Properties predicted by machine learning for materials that may not exist (not simulated directly)

| Crystal | Symmetry | System | Method | Surface energy [J/m2] |
|---|---|---|---|---|
| Zr3Al2SiC5 | P63mc | (0001) surface | ML-PBEsol | 1.69 |
| Ni(H₂PO₂)₂·6H₂O(100) | No. 15 | - | ML-r²SCAN+rVV10 | 0.22 |